Estimated by a model fitted to DFT

{"formula": "HfO2", "sg": "Pca21", "case": "Ti migration by the interstitial mechanism, polar orthorhombic, charge +3", "xc": "estimated HSE06", "migration enthalpy [eV]": 2.9}
{"formula": "alpha-Al2O3", "sg": "R-3c", "case": "Nb_Al-Cl_i pair", "xc": "surrogate HSE06", "remark": "shallow levels aren't counted", "transition level for -1/-2 relative to the VBM [eV]": 7.46}